According to ML-r²SCAN+rVV10, melt-quenched amorphous In0.48Hf0.2Zn0.18Sn0.14O1.58 (remark: a learned potential made the glass) has a Young's modulus E of 115 GPa.
At the ML-r2SCAN meta-GGA level, CaHf deposited on a-HfSiO4 (remark: a learned potential made the glass; this method failed a lab check) shows an EWF of 3.68 eV.
According to ML-r2SCAN meta-GGA, SnTiO4 [Pc, No. 7] has a bulk modulus of 200 GPa.
According to ML-r²SCAN+rVV10 with HSE06 band edges, WS2 monolayer contacted by Mg(10-10) (remark: this method failed a lab check) has an n-type Schottky barrier of 0.39 eV.